Task: estimate the ML-DD-r²SCANH with spin-orbit coupling result for Cu2ZnSiSeS3 (space group I4mm).
Answer: lowest direct band-to-band transition energy minus band gap in DD-r2SCANH 0.00 eV

Task: estimate the ML-DD-r²SCANH result for Sr6Ca4La5Nb5O30 (space group P-1).
Answer: lowest direct band-to-band transition energy minus band gap in DD-r2SCANH 0.03 eV

Q: What does ML-DD-r²SCANH with spin-orbit coupling give for TcO2 (space group No. 141)?
A: The lowest direct band-to-band transition energy minus band gap in DD-r2SCANH is 0.09 eV.

Q: What does ML-DD-r²SCANH with spin-orbit coupling give for NaMg2GaTe4 (space group No. 12)?
A: The lowest direct band-to-band transition energy minus band gap in DD-r2SCANH is 0.04 eV.

Task: estimate the ML-DD-r²SCANH with spin-orbit coupling result for BaSnGe3O9 (space group No. 2).
Answer: lowest direct band-to-band transition energy minus band gap in DD-r2SCANH 0.05 eV

Task: estimate the ML-DD-r²SCANH with spin-orbit coupling result for Cs2Ca2(SO4)3 (space group P213).
Answer: lowest direct band-to-band transition energy minus band gap in DD-r2SCANH 0.00 eV

Q: What does ML-DD-r²SCANH with spin-orbit coupling give for Sr2MgTe3 (space group No. 109)?
A: The lowest direct band-to-band transition energy minus band gap in DD-r2SCANH is 0.08 eV.

Q: What does ML-DD-r²SCANH with spin-orbit coupling give for Hf2SiO6 (space group No. 136)?
A: The lowest direct band-to-band transition energy minus band gap in DD-r2SCANH is 0.01 eV.

Task: estimate the ML-DD-r²SCANH with spin-orbit coupling result for RhAlO3 (space group R-3c).
Answer: lowest direct band-to-band transition energy minus band gap in DD-r2SCANH 0.02 eV

Q: What does ML-DD-r²SCANH with spin-orbit coupling give for Tl3ScO3 (space group No. 176)?
A: The lowest direct band-to-band transition energy minus band gap in DD-r2SCANH is 0.22 eV.

Task: estimate the ML-DD-r²SCANH with spin-orbit coupling result for Sr3Sn2Ge2TeSe6 (space group P21/c).
Answer: lowest direct band-to-band transition energy minus band gap in DD-r2SCANH 0.02 eV

Q: What does ML-DD-r²SCANH with spin-orbit coupling give for PbGeBr6 (space group No. 194)?
A: The lowest direct band-to-band transition energy minus band gap in DD-r2SCANH is 0.04 eV.

Q: What does ML-DD-r²SCANH with spin-orbit coupling give for CuZn2FeTe4 (space group No. 121)?
A: The lowest direct band-to-band transition energy minus band gap in DD-r2SCANH is 0.12 eV.

Q: What does ML-DD-r²SCANH with spin-orbit coupling give for MgAs2O6 (space group No. 162)?
A: The lowest direct band-to-band transition energy minus band gap in DD-r2SCANH is 0.21 eV.

Q: What does ML-DD-r²SCANH give for Na8C5S2N8 (space group No. 11)?
A: The lowest direct band-to-band transition energy minus band gap in DD-r2SCANH is 0.04 eV.

Q: What does ML-DD-r²SCANH with spin-orbit coupling give for BaCeAlS4 (space group No. 11)?
A: The lowest direct band-to-band transition energy minus band gap in DD-r2SCANH is 0.04 eV.